Estimates, from a fitted model

Columns: ML-estimated enthalpy of formation [eV per atom]; ML-estimated coefficient of thermal conductivity [W m⁻¹ K⁻¹]; ML-estimated volume per atom [Å³]; ML-estimated θ_D [K]
MoI4 | -0.28 1.3 35.7 110
Cd0.97Sr0.03O (space group P63mc, #186) | -1.35 6.6 14.03 290
Li1.8K1.2TaB0.076O4.115 | -2.66 1.4 13.39 340
GaSbMo | -0.20 9 18.30 370
Na2H2SO5 | -1.72 1.6 11.37 390
Al4W7O27 | -2.48 4.7 15.45 360
NaPO2F2 | -2.72 1.6 13.76 320
LaCo | -0.09 10 23.2 180